Estimates, from a fitted model

For each compound: ML-estimated band gap [eV]; ML-estimated thermal conductivity [W/(m K)]; ML-estimated bulk modulus [GPa]; ML-estimated average atomic volume [Å³/atom]; ML-estimated melting point [kelvins]
Sr2RbIO6: 3.50 1.28 80 15.78 1700
Ca2PHO4 (space group Pbcm): 6.73 2.65 70 12.41 1500
GaCoO3: 2.10 9.2 220 9.30 1800
Sb2WSe6: 0.95 1.34 30 25.6 960
Hg0.8Sn0.2AlO3: 3.10 2.92 170 11.63 1400
ZnCu3(SCl2)2: 2.46 1.10 38 20.5 710
Tl2Te0.9Se0.1S3: 1.60 0.470 21 27.6 690
Rb2PdS2: 1.79 1.70 38 26.4 1100
CeFS0.75Se0.25: 2.11 2.23 90 19.20 2000
Rb0.1Cs0.9PbI3: 1.85 0.245 12 45.8 750
Te0.65Se0.35: 0.76 1.57 20 30.5 650
Rb4CdI6: 4.11 0.435 11 44.6 760
CaH6SeS7 (space group Pbca): 2.96 1.11 20 16.98 490
CrFe(LaO3)2: 1.77 4.23 170 11.95 2300
Cu2Hg0.94Cd0.06SnS4: 0.93 1.78 67 21.2 1100
Zn2SnSe4: 1.77 2.41 38 25.4 1200
ScSF: 3.08 5.6 78 17.34 1800
Mg2Al2Te3S2: 2.89 2.39 38 25.7 1300
In0.8Pr0.2AgW2O8: 3.19 1.70 110 13.01 1300
KCdPO4: 4.96 2.08 56 14.16 1300
Li4CuWO6 (space group C2/m): 2.36 2.66 100 9.09 1400
Cs6Tl2HgTe3Se4: 1.61 0.292 15 41.1 880
Nb3Mn2Cl19: 2.55 1.06 15 25.5 590
ordered Cs1.5Na0.5WO4: 5.30 1.03 28 20.5 1100
Cs3Ta9Ru4O32: 1.83 2.45 130 14.20 1800
Na2Pd3S4: 1.28 2.76 50 19.03 1000
Al0.82Ga0.18N: 5.37 25.0 200 10.61 2500
Te0.3Ge0.7O2: 4.25 3.51 69 12.67 1200
K1.94Cs0.06Hg3Sn2S8 (space group Aea2): 2.42 0.57 22 27.3 880
Li2Ga3CuSe6: 2.23 2.29 51 22.4 1200
Eu0.95Cd0.03Zn1.97P2: 1.29 3.86 66 20.4 1600
Cd12Ge17B7.36Ti0.64O58: 4.30 2.47 130 11.50 1400